Task: estimate the ML-r2SCAN meta-GGA result for Cu3Ga (space group Fm-3m).
Answer: bulk modulus 149 GPa